Machine-learning estimates, not calculations

ML-r2SCAN+rVV10 gives a hexagonal Ru(0001)/cubic LaSn3(110) stack a work of separation of 3 J/m^2.